Surrogate-model predictions

Compound; Theory; Remark; Work of separation per unit area [J m-2]
cubic vanadium dihydride (111) on hexagonal tungsten mononitride (0001); ML-r2SCAN+rVV10; -; 5.18
hexagonal titanium(10-10) on hexagonal indium nitride (11-20); ML-r2SCAN+rVV10; this method failed a lab check: work of separation; 4.5
413 MAX phase AlTi4N3(0001) on tetragonal Zr2Ni(101); ML-r2SCAN+rVV10; -; 3.81
P4/nmm ZrS(001) on P-421m BaTe3(001); ML-r2SCAN+rVV10; this method failed a lab check: work of separation; 0.48
β-YSF(0001) on orthorhombic Ca3GeO(110); ML-r2SCAN+rVV10; -; 1.61
orthorhombic disilicon dinitride oxide (110) on rhombohedral barium hexafluorosilicate (10-10); ML-r2SCAN+rVV10; -; 0.92
β′-TaRu(111) on rutile iridium oxide (110); ML-r2SCAN+rVV10; -; 4.52
trigonal barium antimonate (11-20) on P-AuBr(001); ML-r2SCAN+rVV10; -; 0.21